A fitted model's guesses for materials that may not exist

Within ML-DFT (r2SCAN), Li3AlF6 [R3] is found to have an optical dielectric constant of 1.96.

Within ML-r2SCAN+rVV10 with HSE06 band edges, monolayer arsenene on NbC(100) (remark: this method failed a lab check) is found to have an electron barrier height of 0.29 eV.